Output of a DFT surrogate for real and hypothetical materials.

Ge<sub>7</sub>ZrO<sub>16</sub> (Fmmm, orthorhombic); ML-r²SCAN; B<sub>0</sub> 248 GPa
NiCu<sub>6</sub>Mg<sub>2</sub>Ca<sub>2</sub>Ge<sub>6</sub> (C2/m, monoclinic); ML-r²SCAN; estimated electronic band gap 0.00 eV
Ag<sub>2</sub>Sr<sub>2</sub>Ba<sub>2</sub>NO (P4/mmm, tetragonal); ML-r²SCAN; G 24.4 GPa
HoMg (110) grown on CdTe (110); ML-r²SCAN+rVV10 (remark: this method failed a lab check); separation work 1.50 J m-2
Rh (111) in contact with VSi-terminated A15-structured V<sub>3</sub>Si (001); ML-r²SCAN+rVV10 (remark: this method failed a lab check); ideal work of separation (W<sub>sep</sub>) 5.36 J m-2
CsFe<sub>3</sub>W<sub>2</sub>O<sub>14</sub>H<sub>6</sub> (R-3m, rhombohedral); ML-HSE; high-frequency dielectric constant ε<sub>∞</sub> 3.43
Sc3Cu on amorphous Al2O3; ML-r²SCAN (remark: a learned potential made the glass; this method failed a lab check); effective work function (EWF) 3.46 eV
W<sub>2</sub>HgSeS<sub>3</sub> (P2/m, monoclinic); ML-r²SCAN+D4; formation energy from the elements -0.67 eV atom⁻¹
BaTi0.5Ge0.5O3/NaSbO3 on CaTiO3(001); an ML model of a dielectric-dependent hybrid with spin–orbit coupling (remark: this method failed a lab check); conduction band step from BaTi<sub>0.5</sub>Ge<sub>0.5</sub>O<sub>3</sub> to NaSbO<sub>3</sub> -1.70 eV
amorphous C<sub>0.8</sub>Ba<sub>0.15</sub>H<sub>0.05</sub> (2.332 g/cm3); ML-r²SCAN+rVV10 (remark: a learned potential made the glass); energy of formation 0.02 eV atom⁻¹
Ga3OF7 (Pmn21); ML-r²SCAN; G 54 GPa
two-layer NbTe<sub>4</sub>I; ML-r²SCAN+rVV10 (remark: this method failed a lab check); interfacial work of separation 0.284 J m-2
CdRhLa(11-21) slab (P-62m, hexagonal); an ML model of the study of adsorption in HSE06+D4 (starting from r²SCAN's structures); ΔE<sub>ads</sub>(COOH) at the HSE06-D4 level -2.04 eV
BaZr6NiSn5 (Iba2); ML-r²SCAN+rVV10; formation energy from the elements -0.60 eV atom⁻¹
Co<sub>2</sub>Si in contact with AlSb (110); ML-r²SCAN; interfacial energy 1.25 J m-2
single-layer HfS<sub>2</sub> supported on Al (100); ML-r²SCAN+rVV10; rigid work of separation 0.39 J m-2
BaAgAl4 (F-43m); ML-r²SCAN; Drude plasma energy ħΩ_p 5.00 eV
ReTi<sub>2</sub>O<sub>5</sub>(2 0 -1) slab (C2/m, monoclinic); ML-r²SCAN; workfunction 4.51 eV
Mo<sub>6</sub>SrBa<sub>2</sub>Cs<sub>2</sub>O<sub>22</sub> (P-1, triclinic); ML-PBEsol+U; low-frequency dielectric constant 8.9
Zn<sub>3</sub>CaS<sub>4</sub>(1 2 0) slab (Pmn2<sub>1</sub>, orthorhombic); ML-r²SCAN+rVV10; surface energy 0.56 J m-2
yttrium orthovanadate (P3m1, trigonal), temperature: 300; ML-r²SCAN; direction-averaged phonon thermal conductivity of the isotopically pure crystal at 300 K from the Boltzmann transport equation with r2SCAN 4.7 W/m-K
RuRb<sub>4</sub>O<sub>5</sub> (C2, monoclinic), O<sub>i</sub> center; ML-r²SCAN with HSE06 band edges (remark: further charges may be stable); (+/0) thermodynamic transition level above the valence band edge 0.61 eV
TeRh (Pm-3m, cubic), V<sub>Rh</sub><sup>0</sup> center, in the rhodium-rich limit; ML-r²SCAN; formation energy E<sub>f</sub> -0.47 eV
AgPH<sub>2</sub>S<sub>4</sub>(1 0 0) slab (P1, triclinic); ML-r²SCAN+rVV10; IP 6.12 eV
Sr3Ta6Si4O26 (P-62m), Hf on Ta's site; ML-HSE (remark: further charges may be stable); (0/-) thermodynamic transition level above the valence band edge 0.89 eV
LiTcO<sub>4</sub>·3H<sub>2</sub>O (P6<sub>3</sub>mc, hexagonal); ML-HSE; high-frequency dielectric constant ε<sub>∞</sub> 2.62
La2Te3 (Fddd), (010) surface, from the bulk band edges; ML-r²SCAN+rVV10; IP 5.20 eV
KTaO3/BaTi0.75Ge0.25O3 on YInO3(001); an ML model of a dielectric-dependent hybrid with spin–orbit coupling (remark: this method failed a lab check); valence band step from BaTi<sub>0.75</sub>Ge<sub>0.25</sub>O<sub>3</sub> to KTaO<sub>3</sub> -0.28 eV
Gd<sub>4</sub>SiGe<sub>2</sub>O<sub>12</sub>(1 1 0) slab (I-43d, cubic), from the bulk band edges; ML-HSE; IP 6.66 eV
Tl<sub>6</sub>Sb<sub>6</sub>TeSe<sub>6</sub>S<sub>3</sub>O<sub>2</sub> (C2, monoclinic); ML-r²SCAN; estimated electronic band gap 0.85 eV
Rb<sub>3</sub>GeS<sub>3</sub> (C2/m, monoclinic); ML-r²SCAN+rVV10; electron effective mass 0.74 m₀
Nb<sub>3</sub>Pt in contact with InAs (100); ML-r²SCAN; interfacial energy 0.62 J m-2